Estimates, from a fitted model

For each compound: ML-estimated band gap [eV]; ML-estimated zero-frequency dielectric constant
copper indium aluminum selenide CuIn$_{0.73}$Al$_{0.27}$Se$_2$ is 1.3 10.9
ZnRb$_2$Si$_3$S$_8$ is 4.2 7.1
titanium strontium oxide Ti$_{0.97}$Sr$_{0.03}$O$_2$ (I4$_1$/amd) is 3.2 47.9
TeC$_2$I$_2$F$_6$ is 3.0 5.7
FeBa$_2$AsO$_6$ is 2.2 16.3
manganese lead sulfide MnPbS$_3$ is 1.1 32.3
Hg$_4$InAs$_{2.91}$Br$_{3.09}$ is 1.7 17.4
MoS1.8Te0.2 is 1.6 13.5
gallium copper sulfide Ga$_{1.7}$Cu$_{0.29}$S$_{2.71}$ is 2.6 9.1
As$_3$Cd$_3$Ce is 0.39 25.0
Ba2ZnTeO6 is 3.7 16.4
rubidium indium telluride RbInTe$_2$ is 1.9 9.8
strontium neodymium niobium oxide Sr$_2$NdNbO$_6$ is 3.9 30.7
Bi$_3$Gd$_{0.04}$B$_{0.96}$O$_5$ is 2.8 37.0
Cd$_{0.1}$Sr$_{0.9}$IF is 5.2 8.8
Sr2FeNbO6 is 2.1 42.8
Li18BeSiMo3N14 is 2.8 11.8
BaLiLaS3 is 3.2 14.5
calcium magnesium copper oxide Ca$_{0.8}$Mg$_{0.2}$CuO$_2$ is 1.4 16.4
Ag$_2$CdGeSe$_4$ is 1.4 10.5
Rb6In6CuTe5O28 is 2.7 10.1
tantalum iodide Ta$_3$I$_8$ is 0.55 7.6
Hg$_{2.85}$Sr$_{0.15}$AsS$_4$Cl is 2.4 21.1
La5Cu6.33S7O2Se2 is 2.0 18.3